compound, functional, remark, predicted gap with tail states [eV]
amorphous SrO-SiO2-Al2O3 (molar ratio 48.7:45.5:5.8), ML-r2SCAN, a learned potential made the glass, 4.2